{"compound": "Y13Zr4In6Au", "space_group": "P2_1/m, No. 11", "method": "ML-DFT-r2SCAN", "shear modulus [GPa]": 33.1}
{"compound": "H0.5Cu0.25Al0.25 glass (ρ = 1.971 g/cm³)", "method": "ML-r2SCAN+rVV10", "remark": "a learned potential made the glass", "Young modulus [GPa]": 87}
{"compound": "MgW3S4(001) slab", "space_group": "P-1, No. 2", "method": "ML-DFT-r2SCAN", "surface energy [J m-2]": 0.54}
{"compound": "Ca2GeSe2S2", "space_group": "Ama2, No. 40", "method": "ML-DFT-HSE06", "ε_inf": 5.41}
{"compound": "KCuHfF7", "space_group": "Cmcm, No. 63", "method": "ML-DFT-r2SCAN", "remark": "without LO-TO splitting", "top zone-centre optical mode [cm⁻¹]": 626}
{"compound": "Ge40Sb18Se34Te8 glass", "method": "ML-r2SCAN with HSE06's shift", "remark": "a learned potential made the glass; this method failed a lab check", "predicted Tauc optical gap [eV]": 0.54}
{"compound": "Zr2Sc5AlTe9", "space_group": "I4_1/acd, No. 142", "method": "ML-r2SCAN+rVV10", "heat of formation [eV/atom]": -1.19}
{"compound": "amorphous Sb95Ni5 oxide", "method": "ML-r2SCAN+rVV10", "remark": "a learned potential made the glass", "ΔE_form [eV/atom]": -1.43}